{"formula": "SrGaPO", "sg": "P6_3mc, #186", "xc": "ML-DFT (r2SCAN)", "m_h* (∥ c) [m₀]": 3.7}
{"formula": "CuGaAsO5", "sg": "Pnma, #62", "xc": "ML-r2SCAN+rVV10", "saturation magnetisation μ_0M_s [T]": 0.002}
{"formula": "intermetallic Ag5MnGa6", "sg": "C2/m, #12", "xc": "ML-DFT (r2SCAN)", "volume-normalised absorption cross-section of a small spherical particle in water over 700–1350 nm [μm²/μm³]": 2.54}
{"formula": "LiZr8CoPd8Ge8", "sg": "F-43m, #216", "xc": "ML-DFT (r2SCAN)", "mass density [g/cm³]": 7.96}
{"formula": "Y12Te2IrRhSe2", "sg": "P-62m", "xc": "ML-r2SCAN+rVV10", "ε_2 at 633 nm": 14.9}
{"formula": "intermetallic Zr2Nb3Mo", "sg": "Cmmm, #65", "xc": "ML-DFT (r2SCAN)", "reflectance at 633 nm [%]": 59.9}
{"formula": "SrFe3Si2O8(OH)", "sg": "P2_1/c, #14", "xc": "ML-r2SCAN+U shifted to the HSE06 gap", "α at 589 nm (direct transitions only) [per μm]": 0.1}
{"formula": "YbTi2As2 (ytterbium titanium arsenide)", "sg": "I4/mmm, #139", "xc": "ML-DFT (r2SCAN)", "volume-normalised absorption cross-section of a small spherical particle in water over 400–700 nm [μm²/μm³]": 14.8}